Task: estimate the ML-r2SCAN meta-GGA result for the (001) tetragonal Mg-Nb-Ru compound Mg₂Nb₂Ru surface (I4/mmm).
Answer: work function 3.18 eV

Task: estimate the ML-r2SCAN meta-GGA result for a (101̄3)-oriented surface of trigonal platinum telluride (Pt₅Te₈) (P3̄m1).
Answer: work function 4.70 eV

Q: What does ML-r2SCAN meta-GGA give for the (001) tetragonal Ti-W-Ir compound Ti₃WIr₂ surface (P4/mmm)?
A: The work function is 4.18 eV.

Task: estimate the ML-r2SCAN meta-GGA result for a (010)-oriented surface of orthorhombic yttrium iridium germanide (Y₂Ir₂Ge) (Immm).
Answer: work function 3.67 eV